Crystal & Symmetry & Case & Method & Remark & Result \\
\hline
I4/mmm Ca4P2O(001) on P63/mmc LiO(0001) & - & - & ML-r2SCAN+rVV10 with HSE06 band edges & - & band offset VBM(Ca4P2O) − VBM(LiO) 2.06 eV \\
ScTa3S6 & P6322 & (0001) surface & ML-RPBE & - & DFT-RPBE adsorption energy E_ads of O -0.90 eV \\
(10-1) Co9In8Sb2 surface & P-1 & - & ML-r2SCAN meta-GGA & - & work function Φ 4.25 eV \\
Nb2Mn3Ge & R-3m & - & ML-r2SCAN meta-GGA & - & plasma frequency 2.26 eV \\
TaB & R-3m & - & ML-r2SCAN meta-GGA & - & bulk resistivity at room temperature 9.4 μΩ cm \\
Tm3AlS6 & Cmc21 & (110) surface & ML-r2SCAN meta-GGA & - & surface energy 0.63 J m-2 \\
(101) Ba2SiSe4 surface & Pnma & from the bulk band edges & ML-r2SCAN+rVV10 & - & ionisation energy 4.93 eV \\
(110) CuRh5Se8 surface & F-43m & - & ML-r2SCAN+rVV10 & - & work function Φ 5.25 eV \\
Na2GeTeO6 & P-31c & H in an interstitial position (H(i)) & ML-DD-RSH-CAM & further charges may be stable & (0/-) acceptor level above the valence band 6.28 eV \\
SrO2 & C2/c & Cl substituting for O (Cl(O)) & ML-HSE06 hybrid DFT & further charges may be stable & (+/0) donor level above the valence band 1.51 eV \\
a-SiO2/a-HfO2 interface with Tb–Ca oxide interlayer (cation ratio 75:25) & - & - & ML-r2SCAN meta-GGA & a learned potential made the glass; this method failed a lab check; the HfO2 is largely crystalline & Vt shift -0.559 V \\
RhPd12Au3 & P4/mmm & pair of Rh_Pd and Pd_Rh antisite defects, charge: 0 & ML-r2SCAN meta-GGA & - & defect formation energy E_form of a closely spaced antisite pair -0.04 eV \\
(10-13) Nb2PS2 surface & P63/mmc & - & ML-r2SCAN+rVV10 & - & surface energy 0.98 J m-2 \\
CoC6As2H4Br2 & P21 & - & ML-r2SCAN+rVV10 and HSE06 & - & ε_inf 3.89 \\
Fm-3m KI(110) on P4mm PbTiO3(100) & - & - & ML-r2SCAN+rVV10 with HSE06 band edges & - & band offset VBM(KI) − VBM(PbTiO3) 0.43 eV \\
AuScW2Al8 & P2/c & - & ML-r2SCAN meta-GGA & - & shear modulus 85 GPa \\